Estimates for ideal, clean interfaces

Pm-3m LaPd3(100) on C2/m Ga4GeO8(001)
functional: surrogate r²SCAN+rVV10
remark: this method failed a lab check: work of separation
separation work: 2.18 J/m^2

Pnma Co2Si(001) on Pm-3m NdHg(111)
functional: surrogate r²SCAN+rVV10
separation work: 2.78 J/m^2

Pnma NdScO3(100) on P4/nmm SnO(001)
functional: surrogate r²SCAN+rVV10
separation work: 0.48 J/m^2

TaP(001) [I41md]/CaSe(100) [Fm-3m] interface
functional: surrogate r²SCAN+rVV10
remark: this method failed a lab check: work of separation
separation work: 1.48 J/m^2